Estimates for ideal, clean interfaces

Formula  Functional  Remark  Result
cubic Laves phase YNi2(111)/orthorhombic AuSn4(001) interface  ML-estimated r²SCAN+rVV10  -  work of separation per unit area 2.93 J/m²
RuAl(110) coating on KTaO3(110)  ML-estimated r²SCAN+rVV10  this method failed a lab check: a work of adhesion's change between two substrates  interface separation energy 0.98 J/m²
cubic Rb2Te(111)/rhombohedral MgAl2Se4(0001) interface  ML-estimated r²SCAN+rVV10  -  work of separation per unit area 0.16 J/m²
α-Al(110)/hexagonal CaAgP(10-10) interface  ML-estimated r²SCAN+rVV10  this method failed a lab check: work of separation  work of separation per unit area 1.68 J/m²
monoclinic NbSe3(001)/cubic Y2Ti2O7(100) interface  ML-estimated r²SCAN+rVV10  this method failed a lab check: work of separation  work of separation per unit area 0.57 J/m²
orthorhombic NiSi(011)/PbFCl-type LaSF(101) interface  ML-estimated r²SCAN+rVV10  this method failed a lab check: work of separation  work of separation per unit area 1.07 J/m²
cubic Ca(100)/CrB-type TaB(111) interface  ML-estimated r²SCAN+rVV10  -  work of separation per unit area 2.11 J/m²
P6/mmm YB2(10-11) on P21/m Ir4Si5(001)  ML-estimated r²SCAN+rVV10  -  work of separation per unit area 3.2 J/m²
B1 NaI(100)/chalcopyrite CuBS2(101) interface  ML-estimated r²SCAN+rVV10  -  work of separation per unit area 0.5 J/m²
rhombohedral Ti5Al2C3(0001)/rhombohedral TlSbTe2(0001) interface  ML-estimated r²SCAN+rVV10  this method failed a lab check: work of separation  work of separation per unit area 2.36 J/m²
Im-3m Nb(110) on Im-3m Mo(100)  ML-estimated r²SCAN+rVV10  -  work of separation per unit area 4.78 J/m²
emplectite BiCuS2(001)/tetragonal BaTiO3(210) interface  ML-estimated r²SCAN+rVV10  -  work of separation per unit area 0.71 J/m²
TiSi2(010) [Fddd]/anti-ThCr2Si2-type La2BiO2(101) interface  ML-estimated r²SCAN+rVV10  -  work of separation per unit area 1.46 J/m²
hexagonal Cd(0001)/orthorhombic Nb2C(100) interface  ML-estimated r²SCAN+rVV10  -  work of separation per unit area 2.75 J/m²
AgMg(110) on Y-ended YB2(11−21) (aluminium diboride structure)  ML-estimated r²SCAN+rVV10  this method has passed no lab check, and failed one on pairs that react  interface separation energy 1.54 J/m²
cubic V3Sn(100)/bcc Li(100) interface  ML-estimated r²SCAN+rVV10  -  work of separation per unit area 1.82 J/m²
hexagonal Ti(0001)/hexagonal K3P(10-10) interface  ML-estimated r²SCAN+rVV10  this method failed a lab check: work of separation  work of separation per unit area 1.05 J/m²
β-Mo2N(101)/hexagonal La(0001) interface  ML-estimated r²SCAN+rVV10  -  work of separation per unit area 3.4 J/m²
trigonal CaCd2Sb2(0001)/cubic InP(111)B interface  ML-estimated r²SCAN+rVV10  -  work of separation per unit area 1.05 J/m²
cubic RbCaF3(100)/trigonal MgCl2(0001) interface  ML-estimated r²SCAN+rVV10  -  work of separation per unit area 0.21 J/m²
P42/mnm IrO2(110) on F-43m TbNiSb(110)  ML-estimated r²SCAN+rVV10  this method failed a lab check: work of separation  work of separation per unit area 3.14 J/m²
cubic Ir(100)/cubic ZrIr3(100) interface  ML-estimated r²SCAN+rVV10  -  work of separation per unit area 7 J/m²
C40 NbGe2(0001)/orthorhombic FeSe2(101) interface  ML-estimated r²SCAN+rVV10  this method failed a lab check: work of separation  work of separation per unit area 1.58 J/m²
I41md NbP(101) on I41/amd TbPO4(100)  ML-estimated r²SCAN+rVV10  this method failed a lab check: work of separation  work of separation per unit area 1.12 J/m²
Pd(001) on MgB2(10−11) (aluminium diboride structure)  ML-estimated r²SCAN+rVV10  this method has passed no lab check, and failed one on pairs that react  interface separation energy 3.86 J/m²
orthorhombic PtGe2(110)/rhombohedral Ni3S2(10-11) interface  ML-estimated r²SCAN+rVV10  -  work of separation per unit area 1.48 J/m²
Pm-3m TiRe(100) on Pm-3m Cu3Au(111)  ML-estimated r²SCAN+rVV10  -  work of separation per unit area 3.75 J/m²
P4/nmm CuMnAs(001) on Fm-3m TbTe(100)  ML-estimated r²SCAN+rVV10  -  work of separation per unit area 1.75 J/m²
C15 YRh2(111)/WC-type ZrTe(10-11) interface  ML-estimated r²SCAN+rVV10  -  work of separation per unit area 2.81 J/m²
cubic ZrC(100)/tetragonal Ir3Si(001) interface  ML-estimated r²SCAN+rVV10  -  work of separation per unit area 3.63 J/m²
NaCl-type LiH(100)/tetragonal AgGaS2(101) interface  ML-estimated r²SCAN+rVV10  -  work of separation per unit area 0.7 J/m²
hexagonal Co(10-10)/cubic Rb2Te(110) interface  ML-estimated r²SCAN+rVV10  this method failed a lab check: work of separation  work of separation per unit area 0.79 J/m²